# A fitted model's guesses for possibly hypothetical materials (not simulated directly)

[ML-DFT-r2SCAN] hexagonal Y2CuAuO4 (No. 187): electronic band gap at the r2SCAN level without SOC = 2.71 eV
[ML-r²SCAN+rVV10] film of cubic ScAl3 (100) on trigonal Te (10-10): minimum interfacial distance = 2.66 angstrom
[ML-DFT-r2SCAN] PPt7 (Fm-3m): bare intraband plasma frequency ħω_p = 4.65 eV
[ML-DFT-HSE06] cubic Ba2YSbO6 (No. 225), hydrogen on the oxygen site (H_O) (remark: further charges may be stable): (0/-1) thermodynamic transition level below the conduction band edge = 1.91 eV
[ML-r²SCAN with HSE06 band edges] trigonal HfO2 (No. 154), nitrogen on the hafnium site (N_Hf), Δμ at the growth limit of lowest defect ΔHf (remark: further charges may be stable): E_form at the VBM (q = 0) = 6.07 eV
[ML-r²SCAN+U] orthorhombic Y5Ge2O12 (No. 31): predicted derivative of the smallest direct gap with respect to ln V = -0.30 eV
[ML-r²SCAN shifted to the HSE06 gap] trigonal Y3Fe5HfO14 (No. 150): index of refraction at 589 nm = 2.13
[ML-r²SCAN+rVV10] NiAl(110) on SiO2(001) (α-cristobalite structure): vertical distance across the interface = 1.44 angstrom
[ML-DFT-r2SCAN] monoclinic Sr2Ag3InGa4 (No. 12): r.m.s. Fermi speed = 7.28 ×10⁵ m/s
[ML-DFT-r2SCAN] Y27Cu15Si3Ge (F222): elastic constant C33 = 99 GPa
[ML-DFT-r2SCAN] tetragonal ZnBeO2 (No. 122), at a temperature of 300 K: phonon frequency at which cumulative κ_lat reaches 90% of the total = 211 cm-1
[ML-r²SCAN+rVV10 shifted to the HSE06 gap] triclinic Se32H26Mn2Br4O10 (No. 2): direct absorption coefficient at 589 nm = 4.6 per μm